Task: estimate the ML-r²SCAN+rVV10 with HSE06 band edges result for a hexagonal Zr5Si3(10-10) contact to chalcopyrite AgAlTe2(101) (remark: this method failed a lab check).
Answer: Schottky barrier to the conduction band 0.91 eV

Task: estimate the ML-r2SCAN result for LaSmSi2O7 [P-1].
Answer: ε∞ 3.37

Task: estimate the ML-r²SCAN+U and HSE06 result for CaMnF4 [I41/a].
Answer: ε∞ 2.22

Q: What does ML-HSE06 give for KNa3Ca8Nb12O40 [Pbca]?
A: The predicted energy band gap is 3.67 eV.

Task: estimate the ML-r²SCAN with HSE06 band edges result for a S monovacancy in BaB2S4 [P21/c] (remark: further charges may be stable).
Answer: acceptor ionization energy (0/-) 2.54 eV

Q: What does ML-r²SCAN+rVV10 give for hexagonal Hf(10-11)/B2 HoMg(100) (remark: this method failed a lab check)?
A: The work of separation (WoS) is 2.64 J m⁻².

Task: estimate the ML-r²SCAN+rVV10 result for amorphous Sn80Sr15Ti5 oxynitride with 20% N (remark: a learned potential made the glass).
Answer: mass density ρm 6.07 g cm⁻³

Task: estimate the ML-r2SCAN result for CdW on amorphous Al2O3 (remark: a learned potential made the glass; this method failed a lab check).
Answer: Φm,eff 3.93 eV

Task: estimate the ML-r²SCAN+rVV10 result for CuZn(110) on TiO2-terminated SrTiO3(001) (remark: this method failed a lab check).
Answer: interfacial cleavage energy 0.94 J m⁻²

Task: estimate the ML-RPBE result for a (100)-oriented BaZn2Fe2CoGe2Pt surface [C2].
Answer: ΔE_O (RPBE) -0.77 eV

Q: What does ML-r²SCAN+U give for Cs6MnPdO4 [P41212]?
A: The predicted energy band gap is 1.09 eV.

Q: What does ML-r²SCAN+rVV10 give for the HfN(100)/1L WSi2N4 junction?
A: The unrelaxed work of separation W_sep is 0.70 J m⁻².